Machine-learning estimates, not calculations

Within ML-estimated r2SCAN+rVV10, α-Pt$_2$Si(101) on cubic ScAl$_3$(100) is found to have a work of separation (WoS) of 3.36 J/m^2.